Surrogate-model predictions

[estimated r2SCAN+rVV10] Si₃N₄ (0001) (β-silicon nitride structure)–TiN (001) interface (remark: this method failed its lab check): interfacial work of separation = 1.7 J m⁻²
[estimated r2SCAN+rVV10] Ti₂O (011̄1) [P3̄m1] grown on FePt (001) [P4/mmm]: interfacial work of separation = 4.4 J m⁻²
[estimated r2SCAN+rVV10] Cmc21 Rb2Se3(110) on I4/mmm Ca4As2O(101): interfacial work of separation = 0.76 J m⁻²
[estimated r2SCAN+rVV10] RuAl (110) [Pm3̄m] grown on BiAlO₃ (112̄0) [R3c] (remark: this method failed a lab check: work of separation): interfacial work of separation = 2.65 J m⁻²
[estimated r2SCAN+rVV10] Au (110) [Fm3̄m] grown on PbClF (001) [P4/nmm] (remark: this method failed a lab check: work of separation): interfacial work of separation = 0.51 J m⁻²
[estimated r2SCAN+rVV10] La (0001) [P6₃/mmc] grown on NbRu (111) [P4/mmm]: interfacial work of separation = 3.72 J m⁻²
[estimated r2SCAN+rVV10] Ir (110) [Fm3̄m] grown on BN (0001) [P6₃/mmc] (remark: this method failed a lab check: work of separation): interfacial work of separation = 0.75 J m⁻²
[estimated r2SCAN+rVV10] As (0001) [R3̄m] grown on YSi₂ (001) [I4₁/amd]: interfacial work of separation = 0.61 J m⁻²
[estimated r2SCAN+rVV10] Ce(001) on Mo-ended Mo3Si(001) (A15 structure) (remark: this method has passed no lab check, and failed one on pairs that react): interfacial work of separation = 3.45 J m⁻²
[estimated r2SCAN+rVV10] Pt₂Si₃ (0001) [P6₃/mmc] grown on BiNbO₄ (110) [Pnna] (remark: this method failed a lab check: work of separation): interfacial work of separation = 1.6 J m⁻²
[estimated r2SCAN+rVV10] NbRu (101) [P4/mmm] grown on MoP₂ (010) [Cmc2₁]: interfacial work of separation = 3.09 J m⁻²
[estimated r2SCAN+rVV10] TiO (201) [C2/m] grown on Nb₅Se₄ (100) [I4/m]: interfacial work of separation = 1.08 J m⁻²
[estimated r2SCAN+rVV10] Nb₂Se (001) [C2/m] grown on Pd (110) [Fm3̄m]: interfacial work of separation = 2.4 J m⁻²
[estimated r2SCAN+rVV10] Co (0001) [P6₃/mmc] grown on TmAu (100) [Pm3̄m]: interfacial work of separation = 3.49 J m⁻²
[estimated r2SCAN+rVV10] AlB₂ (0001) [P6/mmm] grown on ErMg (100) [Pm3̄m]: interfacial work of separation = 3.9 J m⁻²
[estimated r2SCAN+rVV10] YI₃ (0001) [R3̄] grown on BiI₃ (0001) [R3̄]: interfacial work of separation = 0.2 J m⁻²